Compound & Symmetry & Case & Method & Remark & Result \\
\hline
(201)-oriented CaMg4Zn2 surface & Cmmm & - & ML-DFT-r2SCAN & - & E_ads(H) from r2SCAN -0.30 eV \\
Cu4Ge2Sr & Cmmm & - & ML-DFT-r2SCAN & - & shear modulus 42.5 GPa \\
K2Cr2SnGeTe3O & I-42d & - & ML-GW (G₀W₀@r2SCAN) & - & estimated Eg 0.85 eV \\
Er4MoRu & C2/c & neutral Mo vacancy defect, Mo-rich limit & ML-DFT-r2SCAN & - & E_form 0.98 eV \\
interface of Zn0.75Mg0.25O with GaP, (10−10) orientation, at the in-plane lattice constant of Al0.1875Ga0.8125N & - & - & ML-HSE06 with spin–orbit coupling & this method failed a lab check & ΔEc (GaP relative to Mg0.25Zn0.75O) 0.09 eV \\
GaNZr3 & Pm-3m & - & ML-r2SCAN+rVV10 & - & shear modulus 35.5 GPa \\
Na3HfSc3Bi12S6O44 & C2/m & - & ML-DFT-r2SCAN & - & ε∞ 4.53 \\
CrO9Sr3Ti2 & C2/m & - & ML-r2SCAN+U & without LO-TO splitting & ω_max(Γ) 839 cm⁻¹ \\
CsIO6P4 & P6/mmm & T/K = 300 & ML-r2SCAN+rVV10 & - & isotopically pure κph 5.9 W m⁻¹ K⁻¹ \\
a-Ge0.48S0.27Se0.25 & - & - & ML-DFT-r2SCAN & a learned potential made the glass & DC dielectric constant 17.7 \\
CaMg2Bi2(0001)/Mg3NF3(100) & - & - & ML-r2SCAN+rVV10 with HSE06 band edges & - & ΔEv (CaMg2Bi2 relative to Mg3NF3) 3.70 eV \\
amorphous Ta81Si11Zn8 oxide & - & - & ML-DFT-r2SCAN & a learned potential made the glass & DC dielectric constant 16.2 \\
columbium (Nb) & Im-3m & dilute solid solution of tantalum & ML-DFT-r2SCAN & - & ΔH_sol (elemental solute reference) -0.01 eV \\
AlIn2Rh4Zn & P63/m & - & ML-DFT-r2SCAN & - & estimated Eg 0.00 eV \\
B6Cd2Sc2VZr & P-3m1 & - & ML-DFT-r2SCAN & - & E_f -0.74 eV per atom \\
AsAu4Ba8La & I4/mmm & - & ML-DFT-r2SCAN & - & bare plasma frequency ωpl 1.95 eV \\
(113)-oriented Si2Zn13 surface & P-1 & - & ML-DFT-r2SCAN & - & energy of adsorption of H2O (r²SCAN meta-GGA) -0.30 eV \\
BaMg2Ag3 & Cmcm & - & ML-DFT-r2SCAN & - & bulk elastic modulus 42.2 GPa \\
amorphous Sc0.8Zr0.2O1.37N0.15 on 4H-SiC & - & - & ML-r2SCAN with hybrid band edges & a learned potential made the glass; this method failed a lab check & conduction band offset (Sc0.8Zr0.2O1.37N0.15 relative to 4H-SiC) 0.33 eV \\
I3RbZn & Cmc21 & - & ML-r2SCAN+rVV10 & - & effective hole mass 1.55 m0 \\
bismuth monoselenide (BiSe) & P-3m1 & (0001) surface plane & ML-RPBE & - & RPBE-calculated adsorption energy E_ads for H2O 0.11 eV \\
interface of Al0.125In0.875As with Al0.5625In0.4375As, (110) orientation, at the in-plane lattice constant of InAs & - & - & ML-HSE06 with spin–orbit coupling & this method failed a lab check & ΔEc (In0.4375Al0.5625As relative to In0.875Al0.125As) 0.38 eV \\
SnSiS4 & I-4 & Si on Sn's site & ML-r2SCAN+rVV10 with HSE06 band edges & further charges may be stable & (+/0) thermodynamic transition level above the valence band edge 0.27 eV \\
FrNbO7Se2 & Cmc21 & - & ML-r2SCAN+rVV10 & - & estimated Eg 2.99 eV \\
amorphous SiO2/HfO2 interface modified by an oxide layer of 50 at.% Ba and 50 at.% Ho on a cation basis & - & - & ML-DFT-r2SCAN & a learned potential made the glass; this method failed a lab check; the HfO2 is largely crystalline & Vth change -0.921 V \\
amorphous silicon yttrium oxynitride (Si0.69Y0.31O1.435N0.273) & - & - & ML-DFT-r2SCAN & a learned potential made the glass & formation energy per atom -2.85 eV per atom \\
Ga3AlN4 & Pmn21 & - & ML-DFT-r2SCAN & - & εs 9.5 \\
bilayer VGeTe3 & - & - & ML-r2SCAN+rVV10 & this method failed a lab check & work of adhesion (Wad) 0.299 J/m^2 \\
WNi4 on Ga2AsP(110) & - & - & ML-DFT-r2SCAN & - & specific interfacial energy 0.70 J/m^2 \\
Yb3Si5 on AlGaSb2(001) & - & - & ML-DFT-r2SCAN & - & specific interfacial energy 0.43 J/m^2 \\
Y3NbN4 & Cmmm & (010) surface & ML-DFT-r2SCAN & - & work function 1.77 eV \\
a-B0.47Al0.25Y0.18P0.1Ox & - & - & ML-r2SCAN+rVV10 & a learned potential made the glass & mass density (ρ) 3.02 g cm⁻³ \\